Note: every value here is a machine-learned estimate of the named method's result; none was calculated or measured. Some random noise has been added.

The binding energy of the complex for neutral pair from neutral constituents (positive if bound) for the Zr interstitial neighboring the Zn interstitial in fluorite calcium fluoride, according to ML-estimated DFT-HSE06, is -0.26 eV.
Going by ML-estimated DFT-r2SCAN, the segregation energy (minimum dopant energy over interface sites minus its energy within the semiconductor) for P occupying one Si site at the boundary between Si(001) and a film of Pt2Ge (Fe2P type) (remark: an idealized interface) should be about -0.8 eV.
ML-estimated DFT-HSE06 binding energy (energy released on pairing) for neutral defects for Cr on Si's site next to interstitial Zn in zinc-blende SiGe (F-43m, an ordered alloy): about 1.92 eV.
Evaluating the relaxed film-substrate work of separation for the Bi(0001)/Pd2Si(0001) stack with H at a dose of 4.2e14 cm^-2 between the layers (remark: this method has passed no lab check, and failed one on pairs that react) with ML-estimated r2SCAN+rVV10 gives 0.8 J/m².
The association energy (neutral defects, isolated defects minus complex) obtained with ML-estimated DFT-HSE06 for the S–Ga complex (S_Ge–Ga_Ge) in diamond-cubic Ge (Fd-3m) is 1.7 eV.
The relaxed separation energy per unit area obtained with ML-estimated r2SCAN+rVV10 for RuAl(110) deposited over 5.3 B atoms per square nanometre on Sr-terminated SrHfO3(101) (remark: this method failed a lab check: a work of adhesion's change between two substrates) is 1.9 J/m².
The ML-estimated DFT-r2SCAN functional places the interfacial work of separation (both surfaces relaxed, impurity retained by the one that binds it more strongly) for a layer of W(110) on a substrate of N-terminated tungsten carbide-structured TaN(10-12) with H impurities at 2.3e14 cm⁻² sandwiched between them (remark: not checked against measurements) at 3.2 J/m².
ML-estimated DFT-HSE06 E_bind (positive means attraction) for neutral pair from neutral constituents for the Co–Sc complex (Coᵢ–Sc_{Al}) in wurtzite AlN: about 0.59 eV.
For the best-site segregation energy (interface minus semiconductor interior) of interstitial vanadium at an interface site in the Hf4CuSi4 (relaxed from COD 7213544)/Si(001) stack (remark: an idealized interface), ML-estimated DFT-r2SCAN yields -2.4 eV.
If ML-estimated DFT-HSE06 is used for O on S's site next to Sc on Mo's site in 2H-MoS2 (P63/mmc), the resulting association energy (neutral defects, energy released on pairing) is about 0.7 eV.
With exchange and correlation described by ML-estimated r2SCAN+rVV10, the film-substrate work of separation (including relaxation, with the impurity remaining on the surface where it is more stable) for RuSi(110) covered first with 3.7 C atoms per square nanometre and then with In(101) (remark: this method has passed no lab check, and failed one on pairs that react) is 1.5 J/m².
In this work, the sequential binding energy (energy with which the preformed neutral cluster holds one further neutral interstitial) for the dopant-decorated vacancy Mg3V in silicon-I with interstitial Ni attached at the ML-estimated DFT-HSE06 level is 1.7 eV.
